Estimated by a model fitted to DFT

[estimated r2SCAN] ZrO2 in P42/nmc, Ge interstitial, q = +2, tetragonal: diffusion barrier = 1.82 eV
[ML-predicted r2SCAN] rock-salt TiN, Sr_Ti–V_Ti complex: rate-limiting migration barrier = 4.12 eV
[ML-predicted r2SCAN] HfZrO4 in Pc, -1 state of N atom at an interstitial site, ordered ferroelectric: migration barrier = 1.07 eV
[surrogate r2SCAN] InGaZnO4 in P2/m, Ta on interstitial sites in charge state +4, ordered crystalline: diffusion barrier = 1.42 eV